Values estimated by a neural network for known or invented materials (not first-principles results).

1. Mn2CuPtBa in P2_1/m: ML-r²SCAN+rVV10 predicted band gap with SOC 0.00 eV
2. Na3Yb3Cu2Ag4P6 in C2: ML-r²SCAN elastic constant C33 102 GPa